Learned estimates of DFT results for real and hypothetical materials:

crystal, space group, functional, intensity reflection coefficient at 450 nm [%]
Ta2Zn5Mo4, C2/m, ML-DFT-r2SCAN, 55.4
ScMn7AlSi7Pd15, C2, ML-DFT-r2SCAN, 48.8